Estimated by a model fitted to DFT

At the surrogate r2SCAN level, Y(C) diffusing via V(C) in the -2 charge state in 4H-SiC shows an activation energy for migration of 4.23 eV.

At the estimated HSE06 level, interstitial F next to interstitial Li in m-HfO2 shows a stabilization energy of the pair in F_i(-1) + Li_i(+1) → F_i–Li_i(0) of 0.67 eV.